Throughout this document, values are a machine-learned model's estimates of what the named functional would produce, not calculations or measurements. Some random noise has been added.

In surrogate r2SCAN, the film-substrate work of separation (including relaxation, with the impurity remaining on the surface where it is more stable) associated with B-type pentoxide-type Ta2O5(100) coated with Ta(110), with an amount of Mg equivalent to 0.90 ML at the boundary (remark: not checked against measurements) is about 2.1 J/m2.
The short answer is that the surrogate r2SCAN+rVV10 interfacial work of separation for β-YF3-type YF3(111) coated with Ir(111), with O at an areal density of 9.2 nm^-2 at the boundary (remark: this method failed a lab check: a work of adhesion's change between two substrates) is 0.3 J/m².
Checked the surrogate r2SCAN work of separation for the V(110)/X1 oxyorthosilicate-type La2SiO5(-101) stack with 0.58 ML of Mn between the layers (remark: not checked against measurements) and got 1.06 J/m2.
Using surrogate r2SCAN+rVV10, we find that the relaxed work of separation (impurity left on the energetically preferred surface) for the Pt(111)-on-GeO2(101) (rutile structure) interface carrying O at 2.2 atoms per nm² (remark: this method failed a lab check: a work of adhesion's change between two substrates) is 1.2 J/m2.
Question: For the interface between RuAl(110) and Sr-ended SrHfO3(101) (orthorhombic perovskite structure) containing B at a coverage of 0.35 ML (remark: not checked against measurements), what is the work of separation (relaxed, with the impurity staying on whichever surface gives the lower energy) in surrogate r2SCAN? Answer: 1.92 J/m².
The short answer is that the surrogate r2SCAN+rVV10 interfacial work of separation (both surfaces relaxed, impurity retained by the one that binds it more strongly) for the Bi(0001)/NiSi(011) (MnP structure) stack with 1.86 ML of Ti between the layers (remark: this method has passed no lab check, and failed one on pairs that react) is about 2.2 J/m2.
